# Estimates from a network trained on simulations for known or invented materials (not calculations)

[ML-r2SCAN+rVV10] SrPdSnSb (2 0 1) surface [Cmcm, no. 63]: WF = 3.90 eV
[ML-HSE] barium zincate (01-12) surface [P3121, no. 152], from the bulk band edges: E_vac − E_VBM = 5.89 eV
[ML-r2SCAN with HSE06 band edges] Cu2ZnSnS4 [I-42m], Al on Sn's site, in the growth that favours it most (remark: further charges may be stable): defect formation energy at mid-gap = 0.34 eV
[ML-r²SCAN] KSbB2O6 [Cc, no. 9]: mh* = 4.9 m₀
[ML-r2SCAN+rVV10] PdHf2Te4 [P-3m1], (0001) surface: WF = 5.04 eV
[ML-r2SCAN with HSE06 band edges] ReO3-type scandium fluoride, Mg replacing Sc (Mg(Sc)), at the chemical potential limit most favorable to the defect (remark: further charges may be stable): defect formation energy at mid-gap = -0.77 eV
[ML-r²SCAN] La2GaAl [P4/mmm]: plasma frequency = 3.60 eV
[ML-HSE] SrTiTeO5 (1 1 2) surface [P4/mmm, no. 123], from the bulk band edges: E_vac − E_VBM = 6.23 eV
[ML-r²SCAN] Pm3Hf2SbTe5S8 [R3c, no. 161]: shear modulus = 18.9 GPa
[ML-r²SCAN] Lu5Nd11O24 [P1]: mh* = 6.4 m₀
[ML-r²SCAN] La12MgSr3 [P4/mmm, no. 123]: incompressibility = 21.3 GPa
[ML-r2SCAN+rVV10] Ba4Sb2O(001) on CuGaSe2(110) (remark: this method failed a lab check): work of separation per unit area = 0.61 J/m2
[ML-r2SCAN+rVV10] ZnInBi3 [P-62m]: estimated band gap Eg = 0.00 eV
[ML-r2SCAN+rVV10] RbAg2Br3 [Immm, no. 71]: me* = 0.31 m₀
[ML-r2SCAN+rVV10] LaOF(001) on In2O3(110) (remark: this method failed a lab check): work of separation per unit area = 1.66 J/m2
[ML-r2SCAN+rVV10 with HSE06 band edges] ZrSiS(001) on AlN(10-10) (remark: this method failed a lab check): Schottky barrier height for electrons = 3.35 eV